Estimated by a model fitted to DFT

At the ML-predicted r2SCAN+rVV10 level, KNdTe<sub>2</sub>(10-14)/SiO<sub>2</sub>(101) [I-42d] shows a work of separation W<sub>sep</sub> of 1.58 J/m2.

According to ML-predicted r2SCAN+rVV10, I-42d ZnGeAs2(110) on Pnma BaCO3(001) has a work of separation W<sub>sep</sub> of 0.32 J/m2.

According to ML-predicted r2SCAN+rVV10, Te<sub>3</sub>SeO<sub>8</sub>(001)/cubic CdS(110) has a work of separation W<sub>sep</sub> of 0.22 J/m2.

At the ML-predicted r2SCAN+rVV10 level, P-6m2 ZrTe(11-20) on Pnma Ni2Si(001) shows a work of separation W<sub>sep</sub> of 2.51 J/m2.

At the ML-predicted r2SCAN+rVV10 level, Zr<sub>5</sub>Al<sub>3</sub>C(10-10)/body-centered cubic W(110) shows a work of separation W<sub>sep</sub> of 4.28 J/m2.

According to ML-predicted r2SCAN+rVV10, P-31m Ta2N(0001) on Fd-3m Ge(111) (remark: this method failed a lab check: work of separation) has a work of separation W<sub>sep</sub> of 3.35 J/m2.

According to ML-predicted r2SCAN+rVV10, TiTc(100)/ScGe(111) has a work of separation W<sub>sep</sub> of 3.55 J/m2.

According to ML-predicted r2SCAN+rVV10, V<sub>3</sub>Sn(100)/Ti<sub>2</sub>GaN(0001) has a work of separation W<sub>sep</sub> of 4.06 J/m2.

According to ML-predicted r2SCAN+rVV10, LaRh(010)/Zr<sub>2</sub>Ni(211) has a work of separation W<sub>sep</sub> of 2.39 J/m2.

At the ML-predicted r2SCAN+rVV10 level, R-3m Sr3V2O8(0001) on P41212 SiO2(101) shows a work of separation W<sub>sep</sub> of 2.32 J/m2.

At the ML-predicted r2SCAN+rVV10 level, P-3m1 CaMg2Bi2(10-11) on P63mc BeO(11-20) shows a work of separation W<sub>sep</sub> of 0.39 J/m2.

At the ML-predicted r2SCAN+rVV10 level, Ti<sub>2</sub>O(10-10)/Fe<sub>2</sub>B(211) shows a work of separation W<sub>sep</sub> of 5.05 J/m2.